Estimates, from a fitted model

compound | ML-estimated elastic constant c44 [GPa]
Dy<sub>6</sub>In<sub>4</sub>O<sub>27</sub>Ti<sub>6</sub> = 79
Sn1.03S0.4Se1.6 = 9.5
Mn<sub>2.43</sub>Fe<sub>0.47</sub>Ca<sub>0.12</sub>Al<sub>1.98</sub>Ge<sub>0.08</sub>Si<sub>2.92</sub>O<sub>12</sub> = 96
BaF<sub>3</sub>K = 15.2
Br<sub>8</sub>Cs<sub>2</sub>Rb<sub>2</sub>Sn = 4.84
La<sub>0.9</sub>Sr<sub>0.1</sub>CoO<sub>3</sub> (R-3c) = 84
Ni<sub>2.84</sub>Pd<sub>0.2</sub>Al<sub>0.88</sub>Ta<sub>0.08</sub> = 121
Cu<sub>0.96</sub>La<sub>0.04</sub> = 54
PV<sub>3</sub> = 108
DyTi$_3$Rh$_9$ = 105
Gd0.02Tm0.98PO4 = 77
Cd<sub>1.4</sub>Mg<sub>0.6</sub>Si = 37.9
HgSb<sub>2</sub> = 18.9
Cl<sub>4</sub>CuF<sub>4</sub>Tb<sub>2</sub> = 19.7
CdSi<sub>0.7</sub>Ge<sub>0.3</sub>As<sub>2</sub> = 40.1
Nb<sub>0.9</sub>Ta<sub>0.1</sub> = 26.3
Ti<sub>0.35</sub>Sn<sub>0.65</sub>S<sub>2</sub> = 13.5
O<sub>12</sub>Ta<sub>4</sub>Ti = 77
Ti<sub>0.38</sub>Ta<sub>0.62</sub> = 30.6
Ba3Sc2Si3O12 = 51
Ni<sub>2</sub>Sn = 45.8
ClFMg (P4/nmm) = 26.8
Co<sub>3</sub>Ga = 91
RuSi2 = 121
Nb0.8Ta0.2B1.99 = 236
Zr<sub>0.99</sub>Sc<sub>0.01</sub>O<sub>1.9901</sub> = 88
Sn<sub>0.6</sub>Ni<sub>1.4</sub> = 58
KLiO<sub>4</sub>Se = 16.4
V<sub>1.4</sub>Cr<sub>1.6</sub> = 51
Ga<sub>0.96</sub>Au<sub>0.04</sub> = 30.4
B3Mo5 = 182
B<sub>10</sub>Co<sub>29</sub>Er<sub>3</sub>Pd<sub>4</sub> = 100